All values below are estimates from a machine-learned model of what the named method would give, not calculations or measurements. Some random noise has been added.

With the ML-estimated r2SCAN functional, the best-site segregation energy (interface minus semiconductor interior) for a substitutional S atom at the junction of Y and Ge(111) (remark: an idealized interface) works out to -4.86 eV.
Checked the ML-estimated r2SCAN bulk-to-interface transfer energy (dopant energy at the best interface site minus that in the semiconductor) for P on a host lattice site at an interface site in the W/Si(111) stack (remark: an idealized interface) and got -0.9 eV.
With the ML-estimated r2SCAN functional, the best-site segregation energy for an interstitial C atom at the junction of Lu5Si3 and Si(001) (remark: an idealized interface) works out to -2.31 eV.
For reference, the ML-estimated r2SCAN minimum segregation energy (interface minus semiconductor interior, at the most favourable site) for N substituting for Si at the Y3Si5/SiGe(001) interface (remark: an idealized interface) is -2.7 eV.
Turning to an interface between LaH2 (relaxed from COD 1538926) and Si(111) containing substitutional N (remark: an idealized interface), the ML-estimated r2SCAN segregation energy per dopant atom amounts to about -1.2 eV.
At the ML-estimated r2SCAN level, the segregation energy per dopant atom for Sn substituting for Ge in the interfacial region of Os/Ge(111) (remark: an idealized interface) is -0.2 eV.
Using ML-estimated r2SCAN, we find that the segregation energy per atom (most stable interface position minus a position inside the semiconductor) for substitutional Ga at the SiGe(110) face beneath a layer of RhGe (MnP type) (remark: an idealized interface) is -0.6 eV.
If you need the solute segregation energy (energy with the dopant at its preferred interface site less that with it in the semiconductor) for substitutional Se on the Si site at the boundary between Si(111) and a film of K (remark: an idealized interface), ML-estimated r2SCAN gives about -3.0 eV.
The segregation energy (energy change on moving the dopant from inside the semiconductor to its most stable interface site) for interstitial Zn at the plane of contact between ScGe and Ge(111) (remark: an idealized interface), according to ML-estimated r2SCAN, is -1.5 eV.
ML-estimated r2SCAN | an extra vanadium atom between lattice sites at the junction of Ca and Si(111) (remark: an idealized interface) | segregation energy | -0.9 eV
According to ML-estimated r2SCAN, the segregation energy (best interface site versus semiconductor bulk, negative values favour pile-up) for Sn at a site normally held by Si at the Ni2Ge/Si(110) interface (remark: an idealized interface) equals -0.2 eV.
Here the interfacial dopant segregation energy for the Bi-on-Si substitution at the Si(110) face beneath a layer of Ta (bcc) (remark: an idealized interface) is given by ML-estimated r2SCAN as -1.2 eV.
The ML-estimated r2SCAN value of the bulk-to-interface segregation energy for the Cu_i defect at the junction of Hf3Si2 (U3Si2 type) and Si(001) (remark: an idealized interface) is -1.5 eV.
In the case of an interstitial C atom at an interface site in the NiGe/Ge(111) stack (remark: an idealized interface), the bulk-to-interface transfer energy (dopant energy at the best interface site minus that in the semiconductor) from ML-estimated r2SCAN is -1.8 eV.
What does ML-estimated r2SCAN give for the interfacial dopant segregation energy of an interface between Ga and Si(111) containing one Sn atom in place of a host Si atom (remark: an idealized interface)? about -0.27 eV.
For reference, the ML-estimated r2SCAN interface segregation energy (lowest-energy interface site minus semiconductor bulk site) for the Zn interstitial in the interfacial region of amorphous ErLaO3/Si(001) (remark: an idealized interface; a learned potential made the glass) is -1.94 eV.
For interstitial Pd located at the Si(001)/Pt3In boundary (remark: an idealized interface), the interface segregation energy (referenced to the dopant inside the semiconductor, negative if the best interface site attracts it) at the ML-estimated r2SCAN level of theory is -1.32 eV.
